Estimates, from a fitted model

For each compound: ML-estimated room-temperature thermal conductivity [W/(m K)]; ML-estimated melting temperature [K]; ML-estimated atomic volume [Å³ per atom]
Cs3Ag5Sb2Se3S4 is 0.21 880 28.9
Nb2CoS5 is 3.3 1400 17.39
Cd2Sn0.07Si0.93 is 3.8 810 22.2
BeSnP2 is 19 1400 19.68
K3RbI10Hg3 is 0.26 580 42.6
Sc3TaO7 is 2.3 2400 11.62
CuNdSCl2 is 0.8 1000 22.0
ZnSnSbAs is 2.6 880 27.8
BiAsS4 [C2/m] is 1.1 840 23.5
CsGd2Li3Se5 is 0.9 1500 25.6
Ge3Rh is 10 1100 16.79
Mg2Ge0.1Si0.9 is 4.7 1300 21.4
Si3AuN5 is 18 1700 11.84
YSbS2O is 2.1 1300 20.6
FeNiS2 [I-42d] is 6.4 1200 16.18
BaPtO3 [Pnma] is 4.0 1700 14.83
SnCrS3 is 1.5 1200 20.1
ReH is 51 1600 8.62
Sm2Hf2Si2O11 is 2.8 2200 12.56
ZnP4 is 4.8 1100 18.55
CeGaBi2 is 4.0 1100 28.8
MnBiSeO is 1.8 1200 19.44
Al2Co is 32 1400 13.65
PbHf0.44Ti0.56Sr0.006O3 is 1.8 1500 13.40